Estimates from a network trained on simulations

With ML-r2SCAN with hybrid band edges, we obtain for amorphous Zr0.6Mg0.4O1.6 on monolayer MoS2 (remark: a learned potential made the glass; this method failed a lab check) a conduction-band offset ΔEc (Zr0.6Mg0.4O1.6 relative to MoS2) of 2.6 eV.
With ML-r2SCAN+rVV10, we obtain for amorphous Zn38Cu33Hf29 oxynitride with 28% N (remark: a learned potential made the glass) a formation energy E_f of -1.9 eV/atom.
Calculations on glassy zirconium-tellurium-selenium-sulfur (20 at.% Zr, 8 at.% Te, 62 at.% Se and 10 at.% S) with ML-DFT (r2SCAN) (remark: a learned potential made the glass) yield a static relative permittivity of 16.
Calculations on YNi on BAs(110) with ML-DFT (r2SCAN) yield an interfacial energy σ of -1.0 J/m².